{"formula": "NdCd3P3", "sg": "P63/mmc, No. 194", "xc": "ML-DFT-r2SCAN", "remark": "4f levels left out", "estimated band gap [eV]": 0.81}
{"formula": "ZnAuGa2Te4", "sg": "I-4, No. 82", "xc": "ML-r²SCAN+rVV10", "estimated band gap [eV]": 0.00}
{"formula": "HfNiIrSn", "sg": "F-43m", "xc": "ML-DFT-r2SCAN", "estimated band gap [eV]": 0.00}
{"formula": "Na2MgSbI", "sg": "P4/nmm, No. 129", "xc": "ML-r²SCAN+U+rVV10", "estimated band gap [eV]": 1.60}
{"formula": "LaZr3P4Ir10", "sg": "P4/mmm, No. 123", "xc": "ML-DFT-r2SCAN", "estimated band gap [eV]": 0.00}
{"formula": "YPdPt6Al4", "sg": "P-6m2, No. 187", "xc": "ML-DFT-r2SCAN", "estimated band gap [eV]": 0.00}
{"formula": "Ho3AsSe3", "sg": "R3c, No. 161", "xc": "ML-DFT-r2SCAN", "remark": "4f levels left out", "estimated band gap [eV]": 1.04}
{"formula": "RbLiSb(CO3)(VO4)", "sg": "P21, No. 4", "xc": "ML-r²SCAN+U", "estimated band gap [eV]": 3.41}